Surrogate-model predictions for known or invented materials (not calculations):

## SrRhBa4Sn2 [R-3m]
ML-r2SCAN results
rms band velocity at the Fermi level: 3.26 ×10⁵ m/s

## La7MnTl3Zn2 [Fm-3m]
ML-r2SCAN results
rms band velocity at the Fermi level: 2.39 ×10⁵ m/s

## In2AgSi3 [Fmmm]
ML-r2SCAN results
rms band velocity at the Fermi level: 8.7 ×10⁵ m/s

## TaBeV7Cu7Ni18 [P4/mmm]
ML-r2SCAN results
rms band velocity at the Fermi level: 2.22 ×10⁵ m/s

## LaGeSn2 [P4/mmm]
ML-r2SCAN results
rms band velocity at the Fermi level: 9.0 ×10⁵ m/s

## UPd4P2 [P6/mmm]
ML-r2SCAN results
rms band velocity at the Fermi level: 2.91 ×10⁵ m/s

## Ca2LaSi4Ge2Pd6 [P2/m]
ML-r2SCAN results
rms band velocity at the Fermi level: 5.57 ×10⁵ m/s

## Pd4MgAs3 [Imm2]
ML-r2SCAN results
rms band velocity at the Fermi level: 5.16 ×10⁵ m/s